Sr6ZrO8 in Fm-3m by ML-r²SCAN → hole mass 2.72 m_e
La5CoTc3O16 in P-1 by ML-r2SCAN+U → hole mass 7.1 m_e